Estimates for ideal, clean interfaces

We ran surrogate r2SCAN+rVV10 on the AgInS2(110)/BaSrTi2O6(100) [perovskite (110)] interface and found that its W_sep is 0.8 J/m². When the Sr(0001)/rhombohedral GeTe(11-20) interface is calculated with surrogate r2SCAN+rVV10 (remark: this method failed a lab check: work of separation), the W_sep is 1.4 J/m². We ran surrogate r2SCAN+rVV10 on the Nb3Pt(110)/ThNi2(10-11) interface and found that its W_sep is 3.8 J/m². We ran surrogate r2SCAN+rVV10 on the LaZn(110)/InGaSb2(112) [zincblende (110)] interface (remark: this method failed a lab check: work of separation) and found that its W_sep is 1.6 J/m². We ran surrogate r2SCAN+rVV10 on the Cu3Sn(001)/TmIn3(111) interface and found that its W_sep is 1.7 J/m². We ran surrogate r2SCAN+rVV10 on a Cd(0001)/HfO2(210) (polar orthorhombic hafnia type) stack (remark: this method failed a lab check: a work of adhesion's change between two substrates) and found that its W_sep is 0.7 J/m². When the TaNi3(100)/YVO4(110) interface is calculated with surrogate r2SCAN+rVV10 (remark: this method failed a lab check: work of separation), the W_sep is 1.6 J/m². We ran surrogate r2SCAN+rVV10 on the ScGe(111)/Y3Ge5(010) interface and found that its W_sep is 1.6 J/m². We ran surrogate r2SCAN+rVV10 on P63/mmc ZrNi3(0001) on P63/mmc Co(0001) and found that its W_sep is 4 J/m². When the Mo5Ge3(110)/NbGa3(101) interface is calculated with surrogate r2SCAN+rVV10, the W_sep is 3.5 J/m². When the Ti(10-10)/CoGa(110) interface is calculated with surrogate r2SCAN+rVV10, the W_sep is 4.4 J/m². We ran surrogate r2SCAN+rVV10 on the Pd7Se4(010)/Ta5Ge3(110) interface and found that its W_sep is 3.7 J/m². We ran surrogate r2SCAN+rVV10 on Fm-3m Rh2P(111) on P63/mmc InSe(0001) (remark: this method failed a lab check: work of separation) and found that its W_sep is 1.1 J/m². We ran surrogate r2SCAN+rVV10 on I4/mmm Pt2Si(100) on R-3m Ti5Al2C3(0001) and found that its W_sep is 4.5 J/m². We ran surrogate r2SCAN+rVV10 on Pm-3m ErMg(100) on I41/amd Sn(100) and found that its W_sep is 2.4 J/m². When the tetragonal HfO2(100)/ScNbO4(010) interface is calculated with surrogate r2SCAN+rVV10, the W_sep is 1.6 J/m². We ran surrogate r2SCAN+rVV10 on the Mo3Ga(110)/LaLuO3(001) interface (remark: this method failed a lab check: work of separation) and found that its W_sep is 2.1 J/m². We ran surrogate r2SCAN+rVV10 on the TaSi2(0001)/YPt3(100) interface and found that its W_sep is 4.9 J/m². We ran surrogate r2SCAN+rVV10 on the PdCoO2(01-12)/LiPb(01-12) interface and found that its W_sep is 1.9 J/m². We ran surrogate r2SCAN+rVV10 on Pa-3 CuS2(110) on I41md TaP(101) and found that its W_sep is 3.4 J/m². We ran surrogate r2SCAN+rVV10 on the ZrPtGe(001)/K2PtS2(011) interface (remark: this method failed a lab check: work of separation) and found that its W_sep is 0.8 J/m². We ran surrogate r2SCAN+rVV10 on the LaSe(100)/BaSe(100) interface (remark: this method failed a lab check: work of separation) and found that its W_sep is 0.5 J/m². We ran surrogate r2SCAN+rVV10 on a Fe(110)/tugarinovite-structured MoO2(−101) stack (remark: this method has passed no lab check, and failed one on pairs that react) and found that its W_sep is 2.3 J/m². When the ZnTe(100)/ZnRh2O4(100) interface is calculated with surrogate r2SCAN+rVV10, the W_sep is 1.8 J/m². We ran surrogate r2SCAN+rVV10 on the Rh(100)/Ti2AlN(0001) interface and found that its W_sep is 6.7 J/m². We ran surrogate r2SCAN+rVV10 on the VIr3(110)/CaZnF4(001) interface (remark: this method failed a lab check: work of separation) and found that its W_sep is 1.3 J/m². When the NbTe2(20-1)/cubic TaN(100) interface is calculated with surrogate r2SCAN+rVV10, the W_sep is 1.4 J/m². We ran surrogate r2SCAN+rVV10 on the NiMnSb(100)/LaRh(010) interface and found that its W_sep is 2.8 J/m². When the V6Si5(011)/IrGe(101) interface is calculated with surrogate r2SCAN+rVV10, the W_sep is 3.6 J/m². We ran surrogate r2SCAN+rVV10 on P42/mnm NiF2(101) on C2/c CaAl4O7(100) and found that its W_sep is 1.1 J/m². When the InTaO4(010)/RhF3(01-12) interface is calculated with surrogate r2SCAN+rVV10, the W_sep is 1.6 J/m². We ran surrogate r2SCAN+rVV10 on the VNi3(001)/Bi2MgO6(100) interface (remark: this method failed a lab check: work of separation) and found that its W_sep is 5.4 J/m².